Values estimated by a neural network (not first-principles results):

| Crystal | Method | Remark | Interfacial work of separation [J m-2] |
|---|---|---|---|
| film of carbon(110) [Fd3̄m] on strontium sulfide (100) [Fm3̄m] | ML-r2SCAN+rVV10 | this method failed a lab check | 0.6 |
| film of tin(110) [I4₁/amd] on TaIr₃(111) [Pm3̄m] | ML-r2SCAN+rVV10 | this method failed a lab check | 3.1 |
| C2/m BiSe2(10-1) on P-43m Cu3NbSe4(110) | ML-r2SCAN+rVV10 | this method failed a lab check | 0.7 |
| film of BaSiN₂(010) [Cmce] on MgAl₂C₂(0001) [P3̄m1] | ML-r2SCAN+rVV10 | this method failed a lab check | 0.4 |
| film of lanthanum(0001) [P6₃/mmc] on tin telluride (111) [Fm3̄m] | ML-r2SCAN+rVV10 | this method failed a lab check | 1.9 |
| P63/mmc BaAgP(10-10) on I23 Bi12SiO20(100) | ML-r2SCAN+rVV10 | this method failed a lab check | 0.8 |
| film of sodium pentasulfide (110) [Pnma] on SrMg₂Bi₂(0001) [P3̄m1] | ML-r2SCAN+rVV10 | this method failed a lab check | 0.5 |
| film of dicalcium silicate (110) [Pnma] on indium monoselenide (0001) [P6̄m2] | ML-r2SCAN+rVV10 | this method failed a lab check | 0.3 |
| film of Ta₂Ni(110) [I4/mcm] on copper gallium diselenide (101) [I4̄2d] | ML-r2SCAN+rVV10 | this method failed a lab check | 3.0 |
| film of YGa₂(0001) [P6/mmm] on Ba₃P₂O₈(0001) [R3̄m] | ML-r2SCAN+rVV10 | this method failed a lab check | 0.7 |
| film of copper aluminum disulfide (110) [I4̄2d] on LaZn(110) [Pm3̄m] | ML-r2SCAN+rVV10 | this method failed a lab check | 1.8 |
| Fm-3m Li2S(110) on P-3m1 Cs2PtC2(10-10) | ML-r2SCAN+rVV10 | this method failed a lab check | 0.2 |
| Pnnm InS(010) on I4/mmm BaO2(001) | ML-r2SCAN+rVV10 | this method failed a lab check | 0.3 |
| film of silica(011̄1) [P3₂21] on Nb₃Au(111) [Pm3̄n] | ML-r2SCAN+rVV10 | this method failed a lab check | 2.7 |
| film of XeIF₇(110) [I4/m] on AlGaN₂(100) [Pmc2₁] [wurtzite (11-20)] | ML-r2SCAN+rVV10 | this method failed a lab check | 1.3 |
| P63/mmc V2AlC(10-10) on P63/mmc TlInS2(0001) | ML-r2SCAN+rVV10 | this method failed a lab check | 0.5 |
| film of yttrium antimonide (100) [Fm3̄m] on silicon diselenide (010) [Ibam] | ML-r2SCAN+rVV10 | this method failed a lab check | 0.3 |
| film of Ag₃Sn(100) [Pmmn] on sodium chloride (110) [Fm3̄m] | ML-r2SCAN+rVV10 | this method failed a lab check | 0.4 |
| film of silicon disulfide (010) [Ibam] on carbon(110) [Fd3̄m], lattice match 2 | ML-r2SCAN+rVV10 | this method failed a lab check | 0.3 |
| film of strontium(101̄1) [P6₃/mmc] on copper(100) [Fm3̄m] | ML-r2SCAN+rVV10 | this method failed a lab check | 1.9 |
| film of silver aluminum selenide (101) [I4̄2d] on barium molybdate (001) [I4₁/a] | ML-r2SCAN+rVV10 | this method failed a lab check | 0.7 |
| film of barium triselenide (100) [P4̄2₁m] on strontium titanate (100) [Pm3̄m], lattice match 2 | ML-r2SCAN+rVV10 | this method failed a lab check | 0.6 |
| film of molybdenum phosphide (0001) [P6̄m2] on barium zinc oxysulfide (110) [Cmcm] | ML-r2SCAN+rVV10 | this method failed a lab check | 2.4 |
| film of titanium aluminide (101) [P4/mmm] on potassium(110) [Im3̄m] | ML-r2SCAN+rVV10 | this method failed a lab check | 0.9 |